Estimates, from a fitted model

Columns: ML-estimated band gap [electron-volts]; ML-estimated highest Γ-point phonon frequency [cm-1]
Bi₃Ag₃Tl₂S₇ is 1.0, 287
Ta₂MgCu₃O₉ is 2.5, 839
GaLa₄Te₉Sb is 0.62, 194
Zn₀.₁₇Ni₀.₈₃O is 3.8, 518
HfS1.5Te0.5 is 1.0, 319
PdSe₃Sn is 1.3, 251
NaBaN is 1.0, 421
Nd₂Te₁.₁₄Se₁.₈₆ is 1.6, 177
Cd₀.₂Pb₀.₈S is 1.2, 211
Bi₂Se₁.₄₇Te₁.₅₃ is 0.22, 157
La₈Ge₁.₇₈Te₁₃.₂₂ is 0.8, 182
MgAl₀.₉₅Fe₀.₀₅PO₅ [P2₁/c] is 5.5, 1203
BaZrS1.09Se1.91 is 1.4, 345
NaCsO is 2.9, 341
ZnAlSr₃NaAs₄ is 1.5, 339
Ga₃GeLi₃Se₈ is 2.5, 399
Ti3Cu3B2O12 is 2.5, 1198
Ir0.9Al0.1Ag2SnSe4 [I222] is 0.9, 281
Y₂La₈S₁₅ is 2.3, 326
Bi₂Cs₂Au₂S₃Cl₈ is 2.1, 427
InZnAgS₃ is 2.3, 360
In₁.₂₅Ga₀.₇₅Ag₂GeSe₆ is 1.7, 297
Cs₂Cd₃B₁₅.₂V₀.₈O₂₈ is 3.1, 1564
SnZr₂Se₆ is 1.0, 258